Machine-learning estimates, not calculations

crystal & symmetry & case & method & result \\
\hline
zinc-blende GaAs & F-43m & F on As's site next to In on Ga's site & ML-predicted HSE & binding energy (energy cost of separating the pair) for F_As•• + In_Ga× ⇌ (F_As–In_Ga)•• 0.32 eV \\
zinc-blende GeSi & - & Nb-Co pair (Nb_Ge–Coᵢ), ordered alloy & ML-estimated HSE & binding energy (energy cost of separating the pair) for E_F at midgap 0.23 eV \\